Estimates for ideal, clean interfaces

Within ML-estimated r²SCAN+rVV10, ZrTe<sub>5</sub> (010) on SmSI (0001) (remark: this method failed a lab check: work of separation) is found to have a work of separation of 0.2 J/m².

P-4m2 InGaSb2(100) [zincblende (110)] on I4/mmm Pr2O2Te(103) was studied in ML-estimated r²SCAN+rVV10, where its work of separation equals 0.6 J/m².

Nb<sub>2</sub>Se<sub>9</sub> (010) on ilmenite-type CaSnO<sub>3</sub> (01-12) was studied in ML-estimated r²SCAN+rVV10, where its work of separation equals 0.8 J/m².

Ti<sub>9</sub>Se<sub>2</sub> (100) on TiC (100) was studied in ML-estimated r²SCAN+rVV10, where its work of separation equals 3.8 J/m².

Ho (10-10) on Ir<sub>3</sub>Si<sub>4</sub> (100) was studied in ML-estimated r²SCAN+rVV10, where its work of separation equals 4.2 J/m².

R-3m Sb(0001) on Fm-3m Co2MnSi(111) was studied in ML-estimated r²SCAN+rVV10, where its work of separation equals 2.2 J/m².

TaNi<sub>3</sub> (010) on InSb (110) was studied in ML-estimated r²SCAN+rVV10 (remark: this method failed a lab check: work of separation), where its work of separation equals 2.7 J/m².

Within ML-estimated r²SCAN+rVV10, HfB<sub>2</sub> (0001) on Cr<sub>2</sub>O<sub>3</sub> (0001) (remark: this method failed a lab check: work of separation) is found to have a work of separation of 2.9 J/m².

CeO<sub>2</sub> (111) on GeSe (100) was studied in ML-estimated r²SCAN+rVV10, where its work of separation equals 0.6 J/m².

Ibam Ti6Ge5(010) on Fm-3m LuS(100) was studied in ML-estimated r²SCAN+rVV10, where its work of separation equals 1.9 J/m².

Within ML-estimated r²SCAN+rVV10, SrH<sub>2</sub> (100) on AlP (110) is found to have a work of separation of 1.3 J/m².

Fm-3m Co(111) on R32 Ni3Se2(10-11) was studied in ML-estimated r²SCAN+rVV10, where its work of separation equals 2.3 J/m².

Within ML-estimated r²SCAN+rVV10, Nb<sub>3</sub>Ge (111) on Ge (111) (remark: this method failed a lab check: work of separation) is found to have a work of separation of 3.1 J/m².

Within ML-estimated r²SCAN+rVV10, Ag (100) on BaSb<sub>2</sub>O<sub>6</sub> (10-12) (remark: this method failed a lab check: work of separation) is found to have a work of separation of 1 J/m².

Within ML-estimated r²SCAN+rVV10, FeRh (110) on tetragonal YSi<sub>2</sub> (001) is found to have a work of separation of 3.1 J/m².

Within ML-estimated r²SCAN+rVV10, Ta<sub>4</sub>N<sub>5</sub> (001) on RuGe (100) (remark: this method failed a lab check: work of separation) is found to have a work of separation of 2.5 J/m².

DyH<sub>2</sub> (111) on Sb<sub>2</sub>TeSe<sub>2</sub> (0001) was studied in ML-estimated r²SCAN+rVV10 (remark: this method failed a lab check: work of separation), where its work of separation equals 0.8 J/m².

Within ML-estimated r²SCAN+rVV10, hexagonal Co (10-10) on TiTc (100) is found to have a work of separation of 4.2 J/m².

Within ML-estimated r²SCAN+rVV10, V (110) on VB (111) (remark: this method has passed no lab check, and failed one on pairs that react) is found to have a work of separation of 5.4 J/m².

P-6m2 ZrTe(10-10) on Cmcm ScGe(010) was studied in ML-estimated r²SCAN+rVV10, where its work of separation equals 1.4 J/m².

Ag<sub>3</sub>Sn (100) on NdHg (111) was studied in ML-estimated r²SCAN+rVV10, where its work of separation equals 1.8 J/m².

P-6m2 MoC(11-20) on I4/mmm TiAl3(112) was studied in ML-estimated r²SCAN+rVV10, where its work of separation equals 4.4 J/m².

LaPb<sub>3</sub> (110) on PtCoO<sub>2</sub> (0001) was studied in ML-estimated r²SCAN+rVV10, where its work of separation equals 3.6 J/m².

Within ML-estimated r²SCAN+rVV10, PbZrO<sub>3</sub> (001) on cubic SrZrO<sub>3</sub> (100) is found to have a work of separation of 2.8 J/m².